Calculated results with some random noise added

{"compound": "monoclinic hafnia", "system": "defect pair of an oxygen vacancy and sulfur substituting for oxygen (V(O)–S(O))", "method": "approximate hybrid DFT (HSE06)", "remark": "a level of S_O–v_O may be missing", "transition level ε(2+/+) measured down from the CBM [eV]": 1.09}